At the ML-r²SCAN+SOC level, Ba3YO6 (R-3, No. 148) shows a spin-splitting coefficient α_CB of 0.0000 eV Å.

According to ML-r²SCAN, Tb3Y2Tl5Ir20 (P4/mmm, No. 123) (remark: 4f moments left out) has a ferromagnetic stabilization energy relative to the lowest competing magnetic order of 1 meV per magnetic atom.

According to ML-r²SCAN+U, MnIr2O6 (P42/mnm, No. 136) has a L* of 53.8.

At the ML-r²SCAN level, Mo4Ir3Pd (Pm, No. 6) shows an optical reflectivity R at 650 nm of 60.7 %.

According to ML-r²SCAN+rVV10, CdIn4As4S (R3m, No. 160) has a specific heat c_v at 298 K of 0.260 J g⁻¹ K⁻¹.

According to ML-r²SCAN shifted to the HSE06 gap, LiAgPuS3 (Cmcm, No. 63) has a photovoltaic efficiency limit of a 0.5 μm film from direct optical transitions of 26.0 %.

At the ML-r²SCAN+rVV10 and r²SCAN level, Ga2TeSe2 (I41md, No. 109) shows a max. thickness-shear k² of 0.3 %.

According to ML-r²SCAN+D4, Cd3(TeO3)2Br2 (C2/m, No. 12) has a ρ of 5.56 g/cc.